Learned estimates of DFT results (not first-principles results):

Calculations on P213 OsSi(100) on Fm-3m HfO2(110) with ML-r2SCAN+rVV10 with HSE06 band edges yield a valence offset (film less substrate) of 3.4 eV. Calculations on Ce(111) on HfO2(001) (tetragonal zirconia structure) with ML-r2SCAN+rVV10 (remark: this method failed a lab check) yield a work of separation of 2.0 J/m². Calculations on Ti7Ge3O20 (No. 65) with ML-DFT-r2SCAN yield a hole mass of 1.9 m_e. Calculations on BiRu3 (No. 115) with ML-DFT-r2SCAN yield a plasma frequency of 3.6 eV. Calculations on a-(Al2O3)0.347(TiO2)0.444(SiO2)0.167(Ta2O5)0.042 with ML-r2SCAN+rVV10 (remark: a learned potential made the glass) yield a Young's modulus of 127 GPa. Calculations on Lu2GeTe4 (No. 166) with ML-r2SCAN+rVV10 yield a hole mass of 0.6 m_e. With ML-r2SCAN+rVV10, we obtain for Au (111) on B-terminated aluminium diboride-type ScB2 (0001) (remark: this method failed a lab check) a work of separation of 2.9 J/m². With ML-r2SCAN+rVV10, we obtain for Y (0001) on CuAl2-type Ni2B (101) (remark: this method failed a lab check) a work of separation of 4.0 J/m². With ML-DFT-r2SCAN, we obtain for ScZrGa2 (P4/mmm) a formation energy of -0.6 eV/atom. With ML-DFT-r2SCAN, we obtain for RuAl on c-BN(001) an interface energy of 4.1 J/m². With ML-r2SCAN with HSE06 band edges, we obtain for N on S's site in Cu6As4S9 (P1) (remark: further charges may be stable) a transition level above valence band (0/-1) of 0.0 eV. Calculations on the (111) surface of KLi3ThO4 (P-1) (from the bulk band edges) with ML-DFT-HSE06 yield an ionization potential of 4.6 eV. Calculations on a Fe (110)/BP (110) stack, fit 2 with ML-r2SCAN+rVV10 (remark: this method failed a lab check) yield a work of separation of 3.5 J/m². With ML-DFT-r2SCAN, we obtain for Cl dissolved in Mo at 750 K a free energy of segregation to grain boundaries of -2.2 eV. Calculations on AgSbOSe (Pbcm) with ML-DFT-HSE06 yield an estimated band gap of 1.8 eV. Calculations on Sr2Al2SiO7 (P-421m) (at 300 K) with ML-DFT-r2SCAN yield an isotopically pure lattice thermal conductivity of 4 W/(m K). Calculations on a-(TiO2)0.765(Al2O3)0.235 with ML-r2SCAN with HSE06's shift (remark: a learned potential made the glass; this method failed a lab check) yield an estimated Tauc gap of 4.1 eV. With ML-r2SCAN+rVV10, we obtain for a-(La2O3)0.68(Nb2O5)0.32 (remark: a learned potential made the glass) a formation energy of -3.5 eV/atom. With ML-HSE06+SOC, we obtain for the interface of In0.125Al0.3125Ga0.5625N with In0.125Al0.75Ga0.125N, (0001) orientation, at the in-plane lattice constant of AlN (remark: this method failed a lab check) an electron barrier from the first layer into the second of 0.5 eV. Calculations on amorphous Ge15Ga21As9Se55 with an ML model of a learned potential yield a density of 4.6 g/cm³. With ML-r2SCAN+rVV10, we obtain for C6H10N6O4 (No. 2) an estimated band gap of 3.3 eV. Calculations on the 1L SnS2/Ti2CCl2 interface with ML-r2SCAN+rVV10 with HSE06 band edges (remark: this method failed a lab check) yield an electron barrier of 0.3 eV. Calculations on Ir(001) on Hf-ended SrHfO3(101) (orthorhombic perovskite structure) with ML-r2SCAN+rVV10 (remark: this method failed a lab check) yield a work of separation of 2.0 J/m². Calculations on AgLi2As (No. 63) with ML-DFT-HSE06 yield an estimated band gap of 0.7 eV. With ML-r2SCAN with hybrid band edges, we obtain for a film of a-B2Zn2S5 on GaN (remark: a learned potential made the glass; this method failed a lab check) an electron barrier of 2.2 eV. Calculations on the interface of Si1−xGex (x = 0.75) with MgS1−xSex (x = 0.125), (110) orientation, at the in-plane lattice constant of GaAs0.6875P0.3125 with ML-HSE06+SOC (remark: this method failed a lab check) yield a hole barrier from the first layer into the second of 2.5 eV. With ML-r2SCAN with HSE06 band edges, we obtain for a MoAl5/SiGe (110) stack (remark: this method failed a lab check) an electron barrier of 0.7 eV. Calculations on InSr4NTe (No. 107) with ML-r2SCAN+rVV10 (remark: without LO-TO splitting) yield a highest zone-center phonon of 332 cm-1. Calculations on LaBa7Se5 (No. 63) with ML-r2SCAN+rVV10 yield a formation energy of -1.8 eV/atom. With ML-r2SCAN+rVV10 with HSE06 band edges, we obtain for Ag (111)/AlN (10-10), fit 2 (remark: this method failed a lab check) an electron barrier of 3.1 eV. With ML-DFT-HSE06, we obtain for ScLaTeO6 (No. 163) an electronic permittivity of 3.6. With ML-DFT-HSE06, we obtain for zinc incorporated on the scandium sublattice (ZnSc) in Sc4C3 (No. 220) (remark: further charges may be stable) a transition level above valence band (0/-1) of 0.0 eV.